| formula | functional | remark | static dielectric constant |
|---|---|---|---|
| amorphous Hf72Y18Sr10 oxide | ML-r2SCAN meta-GGA | a learned potential made the glass | 18.2 |
| germanium phosphorus silicon oxide glass (Ge₀.₅₁P₀.₂₅Si₀.₂₄O₂.₁₂₅) | ML-r2SCAN meta-GGA | a learned potential made the glass | 5.24 |
| strontium zirconium oxide glass (Sr₀.₅₆Zr₀.₄₄O₁.₄₄) | ML-r2SCAN meta-GGA | a learned potential made the glass | 16.3 |
| amorphous Zn oxynitride with 50% N | ML-r2SCAN meta-GGA | a learned potential made the glass | 14.2 |
| aluminum gallium zinc oxide glass (Al₀.₄₆Ga₀.₃Zn₀.₂₄O₁.₃₈) | ML-r2SCAN meta-GGA | a learned potential made the glass | 10.1 |
| amorphous P6Se47S47 | ML-r2SCAN meta-GGA | a learned potential made the glass | 6.33 |
| amorphous Zr49Hf29Ti22 oxide | ML-r2SCAN meta-GGA | a learned potential made the glass | 23.2 |
| amorphous Ge61Si8Se31 | ML-r2SCAN meta-GGA | a learned potential made the glass | 19.2 |